Rough figures, taken from calculations and perturbed at random.

[approximate DFT-r2SCAN] The segregation energy from bulk Si₀.₅Ge₀.₅ for Cu (interstitial) at the boundary between the Si₀.₅Ge₀.₅ layer and the underlying Si(111) (incorporated dose: 1.95x10^14 at/cm2) (remark: another sort of site lies lower; the alloy is an ordered stand-in) is about -0.25 eV.
Approximate DFT-HSE06 puts the segregation energy from bulk In₀.₅Ga₀.₅As for germanium substituted for gallium or indium at the interface between In₀.₅Ga₀.₅As and the InP(001) substrate (incorporated dose: 1.43x10^14 at/cm2) at 0.03 eV.
We report the approximate DFT-HSE06 segregation energy from bulk Si₀.₇₅Ge₀.₂₅ for the Si-on-Si₀.₇₅Ge₀.₂₅(001) heterojunction with As incorporated on an interfacial Ge or Si lattice site (incorporated dose: 1.66x10^14 at/cm2) (remark: the alloy is an ordered stand-in) as about 0.0 eV.
For the segregation energy from bulk Al₀.₅Ga₀.₅As for germanium substituted for aluminum or gallium at the interface between Al₀.₅Ga₀.₅As and the GaAs(001) substrate (incorporated dose: 1.56x10^14 at/cm2), the approximate DFT-HSE06 value is 0.01 eV.
Based on approximate DFT-r2SCAN, the segregation energy from bulk AlAs for H as an interstitial at the interface of AlAs on GaAs(001) (1.56×10¹⁴ per cm²) (remark: a nearly equal site gives another shift) is estimated at about 0.12 eV.
Density functional theory with approximate DFT-HSE06 puts the solute segregation energy ΔE_seg referenced to a bulk-like site in Si for Br as an interstitial at the interface of Ge on Si(110) (1.59×10¹⁴ per cm²) (remark: another sort of site lies lower) at about -0.21 eV.
Checked the approximate DFT-r2SCAN solute segregation energy ΔE_seg referenced to a bulk-like site in Si for Te substituting for Ge or Si at the Si₀.₅Ge₀.₅/Si(110) heterointerface (incorporated dose: 1.19x10^14 at/cm2) (remark: the alloy is an ordered stand-in) and got -0.02 eV.
Approximate DFT-r2SCAN | Cu (interstitial) at the boundary between the Si₀.₅Ge₀.₅ layer and the underlying Si(001) (incorporated dose: 0.84x10^14 at/cm2) (remark: another sort of site lies lower; the alloy is an ordered stand-in) | solute segregation energy ΔE_seg referenced to a bulk-like site in Si | about 0.0 eV
